Machine-learning estimates for materials that may not exist (not first-principles results)

At the ML-DFT (r2SCAN) level, TlRe₆PdSe₇Cl₃ (space group P2₁/c) (temperature: 300) shows an average lattice thermal conductivity κL at 300 K without isotope scattering (Boltzmann transport equation, r2SCAN) of 0.55 W/mK.
At the ML-DFT (r2SCAN) level, Li2ScAsSe4 (space group P2/m) shows an average lattice thermal conductivity κL at 300 K without isotope scattering (Boltzmann transport equation, r2SCAN) of 1.55 W/mK.
According to ML-DFT (r2SCAN), NaAgXeO₂ (space group I4₁/amd) (300 K) has a lattice thermal conductivity without isotope scattering of 2.38 W/mK.
According to ML-r2SCAN+rVV10, Pb(SeO4)2 (space group C2/c) has an average lattice thermal conductivity κL at 300 K without isotope scattering (Boltzmann transport equation, r2SCAN) of 1.22 W/mK.
At the ML-r2SCAN+U level, TeMn₃(BO₃)₄ (space group C2) (300 K) shows a lattice thermal conductivity without isotope scattering of 6.1 W/mK.
According to ML-DFT (r2SCAN), Ba₆SiGe₂ (space group R3) has an average lattice thermal conductivity κL at 300 K without isotope scattering (Boltzmann transport equation, r2SCAN) of 0.70 W/mK.
At the ML-r2SCAN+rVV10 level, Sn₄O₃Se (space group R3m) (300 K) shows a lattice thermal conductivity without isotope scattering of 2.76 W/mK.
At the ML-DFT (r2SCAN) level, LiBaBr3 (space group Pnma) (temperature: 300) shows an average lattice thermal conductivity κL at 300 K without isotope scattering (Boltzmann transport equation, r2SCAN) of 0.57 W/mK.
According to ML-DFT (r2SCAN), LiCuSnHgSe₄ (space group I4̄2m) (300 K) has a lattice thermal conductivity without isotope scattering of 1.65 W/mK.
According to ML-r2SCAN+U, ZnTaMoO₆ (space group P4₂nm) (300 K) has a lattice thermal conductivity without isotope scattering of 3.8 W/mK.
According to ML-DFT (r2SCAN), Ca₃ScAlSb₄ (space group P4̄3n) has an average lattice thermal conductivity κL at 300 K without isotope scattering (Boltzmann transport equation, r2SCAN) of 1.76 W/mK.
According to ML-r2SCAN+rVV10, Cd2BiBr (space group P21/c) (at 300 K) has a lattice thermal conductivity without isotope scattering of 0.40 W/mK.
At the ML-r2SCAN+U level, TiSbO3 (space group R-3) (at 300 K) shows a lattice thermal conductivity without isotope scattering of 10.1 W/mK.
At the ML-DFT (r2SCAN) level, Zn₂AuInS₄ (space group Pmn2₁) shows an average lattice thermal conductivity κL at 300 K without isotope scattering (Boltzmann transport equation, r2SCAN) of 1.28 W/mK.
At the ML-DFT (r2SCAN) level, C₆H₁₅AgF₆N₃P (space group P1̄) (300 K) shows a lattice thermal conductivity without isotope scattering of 0.99 W/mK.
At the ML-DFT (r2SCAN) level, lithium holmium tetraphosphate (space group I4̄) (300 K) shows a lattice thermal conductivity without isotope scattering of 3.4 W/mK.